# ML estimates for real and hypothetical materials

ordered ZnSe0.75S0.25 in #121 / ML-r2SCAN / static dielectric constant: 9.4
Li2Se3Sn in #36 / ML-r2SCAN and r2SCAN+rVV10 / static dielectric constant: 8.0
Ba5C2N6 in #15 / ML-r2SCAN / static dielectric constant: 21.3
HgCd3Te4 in Amm2 / ML-r2SCAN and r2SCAN+rVV10 / static dielectric constant: 12.8